Machine-learning estimates, not calculations

When Laᵢ migration in rhombohedral LiTaO₃ (triply positive) is calculated with ML-predicted r²SCAN, the migration barrier is 3.28 eV. When P migration by the interstitial mechanism in Y2O3 (Ia-3) (bixbyite, charge +1) is calculated with surrogate r²SCAN, the migration barrier is 1.32 eV. We ran surrogate r²SCAN on Coᵢ migration in zinc-blende BN (doubly positive) and found that its migration barrier is 1.58 eV. When Te migration by the interstitial mechanism in GeO2 (P3121) (α-quartz, charge +2) is calculated with ML-predicted HSE06, the migration barrier is 0.88 eV. When Hfᵢ migration in rhombohedral LaAlO₃ (doubly positive) is calculated with surrogate HSE06, the migration barrier is 2.3 eV. We ran ML-estimated r²SCAN on Inᵢ migration in wurtzite BeO (singly positive) and found that its migration barrier is 1.01 eV. When Re migration by the vacancy mechanism in C (Fd-3m) (diamond-cubic, on C's site, paired with a vacancy of C, charge 0) is calculated with ML-predicted HSE06, the migration barrier is 7.32 eV. We ran estimated HSE06 on Ptᵢ migration in zinc-blende ZnTe (doubly positive) and found that its migration barrier is 0.99 eV.